Estimates, from a fitted model

Subject: MgGa2Se2O10 ML-estimated static permittivity
Hi, the value is 14.0. Subject: Tm0.82Mn1.18O3 ML-estimated static permittivity
Hi, the value is 15.5.